Surrogate-model predictions

Formula, Symmetry, Case, Theory, Remark, Result
HfO2 (hafnium dioxide), "Pca21, #29", copper interstitial defect paired with a sodium interstitial defect, surrogate HSE, shallow levels aren't counted, (+2/0) thermodynamic transition level below the conduction band edge 1.38 eV
c-indium sesquioxide, -, substitutional manganese on the indium site paired with substitutional sulfur on the oxygen site, ML-estimated HSE, shallow levels aren't counted, (+4/+2) thermodynamic transition level below the conduction band edge 1.9 eV
wurtzite AlN, P63mc, P on N's site next to a vacancy of Al, ML-predicted HSE, shallow levels aren't counted, (-1/-2) thermodynamic transition level below the conduction band edge 2.27 eV
alpha-quartz silicon(IV) oxide, "P3221, #154", substitutional phosphorus on the silicon site paired with a sodium interstitial defect, ML-HSE, shallow levels aren't counted, (0/-2) thermodynamic transition level below the conduction band edge 0.28 eV